* monolayer InSe on Ti3C2Cl2: ML-r²SCAN+rVV10 unrelaxed separation energy per unit area 0.22 J/m^2
* Al2SbP (I-42d, No. 122), T = 300 K: ML-r²SCAN+rVV10 lattice contribution to thermal conductivity in the isotopically pure limit 34 W/m-K
* crystalline W3Zn on amorphous Al2O3: ML-DFT-r2SCAN (remark: a learned potential made the glass) unrelaxed interfacial separation energy per unit area 2.42 J/m^2
* BiAs2PO6 (P-1, No. 2): ML-DFT-r2SCAN (remark: without LO-TO splitting) highest phonon wavenumber at q = 0 (without LO–TO splitting) 1065 cm^-1
* CaLa2In2 (P4/mbm, No. 127): ML-DFT-r2SCAN bulk modulus 41.5 GPa
* Mg3Zn2In4Ga8Ag6 (P4mm): ML-DFT-r2SCAN estimated band gap E_g 0.00 eV
* Al2O3 with a crystalline Cr3Ru metal gate: ML-DFT-r2SCAN (remark: a learned potential made the glass) unrelaxed interfacial separation energy per unit area 2.58 J/m^2
* LaBiGa2(112) surface (Cmcm, No. 63): ML-DFT-r2SCAN vacuum work function 3.73 eV
* Sn3Zn on amorphous ZrO2 with 4.5 O/nm² between them: ML-DFT-r2SCAN (remark: a learned potential made the glass) unrelaxed interfacial separation energy per unit area 2.54 J/m^2
* Ni (001)/LiTaO3 (10−10) (lithium niobate structure) interface: ML-r²SCAN+rVV10 with HSE06 band edges Schottky barrier to the conduction band 1.47 eV
* TaAl3 contact to Ge (100): ML-DFT-r2SCAN interfacial energy σ 1.23 J/m^2
* La2Hf14Tl2N11 (R-3, No. 148): ML-DFT-r2SCAN estimated band gap E_g 0.00 eV
* Gd3PuTl4Si3Se16 (P2/m, No. 10): ML-DFT-HSE06 estimated band gap E_g 1.72 eV
* K2Y2TiS6 (C2/m, No. 12): ML-r²SCAN+rVV10 average electron effective mass 2.02 m_0
* HfSiO4 with a crystalline BeC metal gate: ML-DFT-r2SCAN (remark: a learned potential made the glass) unrelaxed interfacial separation energy per unit area 1.95 J/m^2
* AgSnO(TaO4) (C2/c, No. 15), (110) surface, from the bulk band edges: ML-DFT-r2SCAN ionization potential 6.57 eV
* a-SiO2/(Dy,Gd)O_x/a-HfO2 (Dy:Gd = 50:50 in the interlayer): ML-DFT-r2SCAN (remark: a learned potential made the glass; this method failed a lab check; the HfO2 is largely crystalline) threshold-voltage change (ΔV_TH) -0.416 V
* P2S5 (P4332), (221) surface: ML-DFT-r2SCAN surface energy γ 0.08 J/m^2
* P4/mmm CuAu(001) on Fm-3m Li2O(111): ML-r²SCAN+rVV10 with HSE06 band edges (remark: this method failed a lab check) Schottky barrier to the conduction band 3.44 eV
* ZrSi2 (010) deposited on GeS (001): ML-r²SCAN+rVV10 (remark: this method failed a lab check) interface separation energy 1.68 J/m^2
* amorphous (Ta2O5)0.282(SiO2)0.526(MgO)0.141(TiO2)0.051: ML-DFT-r2SCAN (remark: a learned potential made the glass) ΔE_f -2.95 eV per atom
* BeNb4Cu3NF22 (Cm, No. 8): ML-r²SCANh (remark: without LO-TO splitting) highest phonon wavenumber at q = 0 (without LO–TO splitting) 934 cm^-1
* amorphous (Al2O3)0.379(La2O3)0.345(TiO2)0.19(SiO2)0.086: an ML model of a learned potential density 4.55 g/cm3
* ScAg4 contact to c-BN (110): ML-DFT-r2SCAN interfacial energy σ 3.04 J/m^2